Surrogate-model predictions:

Crystal, Symmetry, Case, Method, Result
Sr2Ag3Au4V, "P-4m2, No. 115", -, ML-r2SCAN, RMS Fermi velocity 4.30 ×10⁵ m/s
MgHfF6, I4/mmm, -, ML-r2SCAN+U, average volume per atom 15.4 Å3/atom
B3ZnSb8, "P2/m, No. 10", -, ML-r2SCAN, electronic density of states at the Fermi level N(E_F) 0.164 per eV per atom
LaCaMo2O8, "P2_1, No. 4", -, ML-r2SCAN shifted to the HSE06 gap, ideal PCE at 0.5 μm absorber thickness (direct transitions only) 19.6 %
Pb16O15Se, Cm, -, ML-r2SCAN+rVV10 shifted to the HSE06 gap, optical birefringence at 589 nm 0.087
NbB2 (10-11) (P6/mmm)/AlAs (110) (F-43m) interface, -, -, ML-r2SCAN+rVV10, shortest film–substrate distance 2.09 Å
PtW6O13, "R-3, No. 148", -, ML-r2SCAN+U, formation energy with SOC -1.94 eV/atom
LaScPt2Cr, "I-4m2, No. 119", -, ML-r2SCAN, interband part of Im ε(ω) at a photon energy of 1.5 eV 21.4
Ta3Mo, "P4/mmm, No. 123", -, ML-r2SCAN, lowest plasmon energy ħω_pl 20.5 eV
Ca2Hf3SnPd2Pt2, "P-4m2, No. 115", -, ML-r2SCAN, average imaginary part of the interband relative permittivity (800–2500 nm) 29.3
Sr3LaCrO6, "R-3c, No. 167", "neutral chromium vacancy (V_Cr), at the Cr-rich extreme", ML-r2SCAN+U, variation of the total magnetic moment 1.49 μ_B
Sc8SnS4, "I4/m, No. 87", -, ML-r2SCAN, atomization energy per atom with SOC 4.98 eV/atom
Au2V3Pt4, "P-3m1, No. 164", -, ML-r2SCAN, product of resistivity and mean free path 17.2 ×10⁻¹⁶ Ω m²
MgAg5Te, "P4/mmm, No. 123", -, ML-r2SCAN, average imaginary part of the interband relative permittivity (800–2500 nm) 32.2
Ti9Ga12Te8Mo3Pd14, "Cm, No. 8", -, ML-r2SCAN, interband part of Im ε(ω) at a photon energy of 1 eV 23.6
Mn8RhSe8, "Fm-3m, No. 225", -, ML-r2SCAN, reflectivity at 650 nm 36.4 %
Cu2CdSiTeS3, "Pmn2_1, No. 31", -, ML-r2SCAN, hydrostatic pressure coefficient of the energy gap 54 meV/GPa
yttrium gallium garnet (Y3Ga5O12), -, interstitial lithium (Li_i), "ML-r2SCAN, against HSE06's band edges", "deepest defect transition level, from the nearer of the VBM and CBM 0.477 eV"
SbV3O9, "P-1, No. 2", -, ML-r2SCAN, electronic polarizability volume 25.0 Å³ per formula unit
EuPd2Sb2, "P4/nmm, No. 129", -, ML-r2SCAN, atomization energy per atom with SOC 3.94 eV/atom
ZnZrAs2, "P3m1, No. 156", "(11-20) slab, from the bulk band edges", ML-r2SCAN, electron affinity 4.01 eV
CaGa4Ge3, "P4/mmm, No. 123", -, ML-r2SCAN, reflectivity at 550 nm 64.2 %
Ba2Ta2O7, "Fd-3m, No. 227", -, ML-r2SCAN, frequency of the highest polar LO mode 762 1/cm
"Bi2Te2S (0001) (R-3m)/CaO (100) (Fm-3m) interface, lattice match 2", -, -, ML-r2SCAN+rVV10, shortest film–substrate distance 3.36 Å